The numbers that follow are not calculations or measurements: all are machine-learned estimates of what the specified method would give. Some random noise has been added.

For the complex formed when the Cl_i defect joins the dopant-decorated vacancy S3V in Ge (germanium) (remark: all defects neutral), the interstitial-to-cluster binding energy at the ML-HSE06 level of theory is about 3.6 eV.
For the association energy (positive if bound) for neutral defects of interstitial Co next to interstitial Cr in MgO (Fm-3m), ML-HSE06 yields 3.5 eV.
With exchange and correlation described by ML-HSE06, the defect-pair binding energy for Zn on the Te sublattice immediately neighbouring the Mo adatom in 1L MoTe2 (remark: all defects neutral) is 0.8 eV.
As for Mg(Si)-Mg(Si) in diamond cubic Si, the binding energy (positive if they attract) (between neutral defects) with ML-HSE06 comes out at 1.51 eV.
ML-HSE06 | Sc at the Si position complexed with Hf at the Si position (Sc_Si–Hf_Si) in zinc blende SiGe (ordered alloy) | pairing energy (neutral pair from neutral constituents, energy released on pairing) | about 0.4 eV
System: a single Fe interstitial at the junction of Mo3Ga and Si(001) (remark: an idealized interface); functional: ML-r²SCAN; segregation energy (minimum dopant energy over interface sites minus its energy within the semiconductor): -2.28 eV.
The ML-r²SCAN segregation energy per dopant atom for Mg on a host lattice site at an interface site in the GdSi/Ge(001) stack (remark: an idealized interface) is about -1.8 eV.
The ML-HSE06 binding energy Eb (neutral pair from neutral constituents, positive means attraction) for Cl on O's site next to Si on La's site in hexagonal La2O3 (P-3m1) is -0.17 eV.
